Calculated results with some random noise added

approximate HSE06 run on GeO2 (space group P3121), S migration by the vacancy mechanism, α-quartz, on O's site, paired with a vacancy of O, charge 0 (remark: The program warned of excitonic_instability at the lowest form or on the highest hop, so an electronic state may not be the lowest; At the highest saddle the closed shell isn't the lowest electronic state) finished: barrier to migration in the [0 0 1] direction = 4.14 eV
approximate r²SCAN run on fluorite-type CoSi2 (space group Fm-3m), vacancy-mediated zinc diffusion on the cobalt sublattice finished: 3D migration barrier = 3.45 eV
approximate r²SCAN run on hexagonal La2O3 (space group P-3m1), H_i diffusion, +1 charge state finished: E_m in the (0 0 1) plane = 0.49 eV
approximate r²SCAN run on rock-salt TiC (space group Fm-3m), vacancy-mediated palladium diffusion on the titanium sublattice (remark: The search reached its limit of time before it had tried every likely hop, so a lower path is likelier than usual; The C atoms round a vacancy of Ti can bond to each other in many ways, of which a search meets only some) finished: 3D migration barrier = 6.64 eV
approximate r²SCAN run on bixbyite Sc2O3 (space group Ia-3), Ti_i diffusion, +4 charge state (remark: r2SCAN's barrier changed by -0.44 eV from the smaller supercell to the larger, so it may not be converged in the cell's size; In r2SCAN a form with the displaced host atom further from the guest, or the host further rearranged, lies up to 0.1 eV below the lowest compact form) finished: 3D migration barrier = 1.81 eV
approximate r²SCAN run on zinc-blende BAs (space group F-43m), vacancy-mediated phosphorus diffusion on the arsenic sublattice, -1 charge state, unpaired electrons: 2 (remark: In r2SCAN the search met a form with two or more host atoms on other elements' sites, 4.1 eV under the path's top) finished: 3D migration barrier = 6.26 eV
approximate HSE06 run on tetragonal SnO (space group P4/nmm), interstitial vanadium diffusion, +2 charge state, unpaired electrons: 3 finished: E_m in the (0 0 1) plane = 1.12 eV
approximate r²SCAN run on Ga2O3 (space group C2/m), Ti migration by the interstitial mechanism, β-phase, charge +2 (remark: In r2SCAN a form with the displaced host atom further from the guest, or the host further rearranged, lies up to 0.2 eV below the lowest compact form; In r2SCAN, at the highest saddle, a mostly filled level lies 0.21 eV above the host's conduction edge, so with that method's gap the defect may not hold this charge there; The program warned of excitonic_instability at the lowest form or on the highest hop, so an electronic state may not be the lowest; At the highest saddle the closed shell isn't the lowest electronic state) finished: barrier to migration in the [0 0 1] direction = 1.38 eV
approximate HSE06 run on ordered zinc-blende In0.5Ga0.5As (space group P-4m2), Mg_i diffusion, +2 charge state finished: E_m in the (0 0 1) plane = 0.64 eV
approximate r²SCAN run on bixbyite Y2O3 (space group Ia-3), Fe_i diffusion, +3 charge state, unpaired electrons: 5 finished: 3D migration barrier = 1.16 eV
approximate r²SCAN run on zinc-blende GaP (space group F-43m), N_i diffusion, neutral, unpaired electrons: 1 finished: 3D migration barrier = 1.39 eV
approximate r²SCAN run on monoclinic HfO2 (space group P2_1/c), Ni_i diffusion, +2 charge state (remark: At the highest saddle the closed shell isn't the lowest electronic state; If the spin changes on the way, to 2 unpaired electrons, the barrier in r2SCAN could be as low as 3.27 eV; If the spin changes on the way, to 2 unpaired electrons, the barrier in HSE06 could be as low as 3.10 eV) finished: E_m in the (1 0 0) plane = 3.68 eV